| formula | method | remark | threshold shift [V] |
|---|---|---|---|
| amorphous SiO2/HfO2 with an oxide layer of 75% Yb and 25% Ti | ML-r2SCAN meta-GGA | a learned potential made the glass; this method failed a lab check; the HfO2 is largely crystalline | -0.153 |
| amorphous SiO₂/HfO₂ stack with an oxide layer whose cations are 75% indium and 25% lutetium | ML-r2SCAN meta-GGA | a learned potential made the glass; this method failed a lab check; the HfO2 is largely crystalline | -0.159 |
| amorphous SiO2/HfO2 with an oxide layer of 50% Pb and 50% Ta, at 10.9×10¹⁴ cations/cm² | ML-r2SCAN meta-GGA | a learned potential made the glass; this method failed a lab check; the HfO2 is largely crystalline | -0.520 |
| amorphous SiO2/HfO2 with an oxide layer of 75% Pb and 25% Mo | ML-r2SCAN meta-GGA | a learned potential made the glass; this method failed a lab check; the HfO2 is largely crystalline | -0.751 |
| amorphous SiO2/HfO2 with an oxide layer of 75% Sc and 25% Tb | ML-r2SCAN meta-GGA | a learned potential made the glass; this method failed a lab check; the HfO2 is largely crystalline | -0.199 |
| amorphous SiO₂/HfO₂ stack with an oxide layer whose cations are 75% rubidium and 25% dysprosium | ML-r2SCAN meta-GGA | a learned potential made the glass; this method failed a lab check; the HfO2 is largely crystalline | -1.717 |
| amorphous SiO₂/HfO₂ stack with an oxide layer whose cations are 75% scandium and 25% tin | ML-r2SCAN meta-GGA | a learned potential made the glass; this method failed a lab check; the HfO2 is largely crystalline | -0.148 |
| amorphous SiO₂/HfO₂ stack with an oxide layer whose cations are 75% holmium and 25% tellurium | ML-r2SCAN meta-GGA | a learned potential made the glass; this method failed a lab check; the HfO2 is largely crystalline | -0.391 |
| amorphous SiO₂/HfO₂ stack with an oxide layer whose cations are 50% phosphorus and 50% scandium | ML-r2SCAN meta-GGA | a learned potential made the glass; this method failed a lab check; the HfO2 is largely crystalline | -0.279 |
| amorphous SiO₂/HfO₂ stack with an oxide layer whose cations are 75% neodymium and 25% barium | ML-r2SCAN meta-GGA | a learned potential made the glass; this method failed a lab check; the HfO2 is largely crystalline | -0.848 |
| amorphous SiO₂/HfO₂ stack with an oxide layer whose cations are 75% uranium and 25% indium | ML-r2SCAN meta-GGA | a learned potential made the glass; this method failed a lab check; the HfO2 is largely crystalline | -0.174 |
| amorphous SiO₂/HfO₂ gate stack with ZrO_x dipole layer | ML-r2SCAN meta-GGA | a learned potential made the glass; this method failed a lab check; the HfO2 is largely crystalline | -0.091 |
| amorphous SiO₂/HfO₂ gate stack with GaO_x dipole layer | ML-r2SCAN meta-GGA | a learned potential made the glass; this method failed a lab check; the HfO2 is largely crystalline | 0.134 |
| amorphous SiO₂/HfO₂ stack with an oxide layer whose cations are 75% lanthanum and 25% tin | ML-r2SCAN meta-GGA | a learned potential made the glass; this method failed a lab check; the HfO2 is largely crystalline | -0.525 |
| amorphous SiO₂/HfO₂ stack with an oxide layer whose cations are 75% barium and 25% radium | ML-r2SCAN meta-GGA | a learned potential made the glass; this method failed a lab check; the HfO2 is largely crystalline | -1.321 |
| amorphous SiO₂/HfO₂ stack with an oxide layer whose cations are 75% terbium and 25% rubidium | ML-r2SCAN meta-GGA | a learned potential made the glass; this method failed a lab check; the HfO2 is largely crystalline | -0.819 |